Estimated by a model fitted to DFT

compound & symmetry & case & functional & remark & result \\
\hline
orthorhombic HfO2 & Pca21 & vanadium interstitial complexed with a Ta-on-Hf substitution & ML-predicted hybrid DFT (HSE06) & shallow levels aren't counted & transition level ε(4−/5−) measured from the VBM 5.83 eV \\
4H-SiC & - & first-neighbour pair formed by the Fe-on-Si substitution and P substituting for C & ML-HSE06 & shallow levels aren't counted & transition level above valence band (0/-1) 2.5 eV \\